Estimates, from a fitted model

# ML-estimated elastic stiffness constant C11 [GPa]
BaEr2TaAlS8 = 96
PrB4.4025O1.4675 = 357
V0.6Cr0.4 = 322
Sr(HO)2 = 87
LaPtCu2 (Fm-3m, no. 225) = 141
Ru0.4Co0.6 = 369
dolomite-type SrMg(CO3)2 = 188
MnGe(BO3)2 = 360
Fe2.24Se1.76 = 72
KPtF3 = 111
Ba2TmTaO6 = 293
Mg0.2Sr0.8 = 21.3
CsLa3F10 = 111
CeO = 302
Si0.9975F0.0025 = 157
CuSi = 182